Estimates, from a fitted model

Columns: ML-estimated high-frequency dielectric constant; ML-estimated melting point T_m [K]
VGa₂BiO₇ 4.1 1272
Mg₀.₃Ta₁.₇Pb₁.₈₃O₆.₃₉ 5.5 1521
TlGaO₂ 4.6 1217
AlSiO₃ 3.0 1713
ZrO₀.₅S₁.₅ 7.2 1850
BaSiTe₃ 7.1 1126
Hf₂N₂O 6.2 2758
Cu₂S₃ (Fdd2, no. 43) 9 859
Fe₂SrSe₄ 8 1157
Pb0.2Sn0.8S 14 1018
SrCr₂CdS₅ 7.2 1502
Al₀.₅₁In₀.₄₉N 5.0 2093
Cd₀.₈₉OZn₀.₁₁ 5.1 1493
Ho0.96Y0.04AsO4 3.3 1939
Mg₀.₉₅Fe₀.₀₅O 3.0 2548
SrBe₂P₂ 8 1886